Within ML-DFT (r2SCAN), In$_{3}$ZnZr$_{5}$ (#193) is found to have a predicted band gap of 0.00 eV.

The (331) surface of Al8SbAs7 (F-43m) was studied in ML-RPBE, where its adsorption energy of C by RPBE equals 3.82 eV.